Estimates from a network trained on simulations for known or invented materials (not simulated directly).

We ran an ML model of a dielectric-dependent hybrid + spin-orbit coupling on KTaO3/AgNbO3 on NdGaO3(001) (remark: this method failed a lab check) and found that its hole barrier from the first layer into the second is -1.20 eV.
When a SrHf$_{0.5}$Sn$_{0.5}$O$_{3}$/Sr$_{0.5}$Ca$_{0.5}$Sn$_{0.25}$Ti$_{0.75}$O$_{3}$ heterostructure, (001) orientation, at the in-plane lattice constant of PrScO$_{3}$ is calculated with an ML model of a dielectric-dependent hybrid + spin-orbit coupling (remark: this method failed a lab check), the hole barrier from the first layer into the second is -0.67 eV.
We ran ML-r2SCAN+rVV10 on orthorhombic SnInLiO$_{4}$ (Imma, no. 74) and found that its estimated band gap is 2.85 eV.
When a neutral O vacancy in Na2Cu2PoO6 (C2/m) (O-rich) is calculated with ML-r²SCAN, the formation energy is 1.48 eV.
We ran ML-r²SCAN on LiRb2NO4 (F-43m) and found that its shear modulus is 16.2 GPa.
We ran ML-HSE06 on the (013) surface of MnFeSiO4 (Pnma) (from the bulk band edges) and found that its ionization potential is 5.69 eV.
When amorphous P71Ca29 oxynitride with 56% N is calculated with ML-r²SCAN (remark: a learned potential made the glass), the static dielectric constant is 9.1.
When tetragonal Pd$_{8}$Sn$_{4}$CuZnY$_{2}$ (P-4m2, no. 115) is calculated with ML-r²SCAN, the bulk modulus is 125 GPa.
When amorphous Zn61K39 oxide is calculated with ML-r2SCAN+rVV10 (remark: a learned potential made the glass), the formation energy is -1.61 eV/atom.
We ran ML-r2SCAN+D4 on the (0001) surface of Ga2Se3 (R-3m) and found that its surface energy is 0.10 J/m2.
When triclinic V$_{7}$NbSc$_{2}$Ge$_{4}$C (P1, no. 1) is calculated with ML-PBEsol, the estimated band gap is 0.00 eV.
We ran ML-r²SCAN on monoclinic Sn$_{3}$IrCa$_{3}$(3 1 -2) surface (C2/m, no. 12) and found that its adsorption energy of O by r2SCAN is -1.30 eV.
When VCo2Ga on AlGaN2(0001) is calculated with ML-r2SCAN with HSE06 band edges (remark: this method failed a lab check), the electron barrier is 1.45 eV.
We ran ML-r²SCAN on Sr2La2Zn3In (R-3) and found that its resistivity at 300 K is 108 μΩ cm.
When a (100) slab of SnTm2BaO5 (F-43m) (from the bulk band edges) is calculated with ML-HSE06 (remark: 4f levels left out), the ionization potential is 3.84 eV.
When a film of R-3m Bi$_{2}$Te$_{2}$S (0001) on P4$_{2}$/nmc ZrO$_{2}$ (101) is calculated with ML-r2SCAN+rVV10 with HSE06 band edges, the valence offset (film less substrate) is 2.72 eV.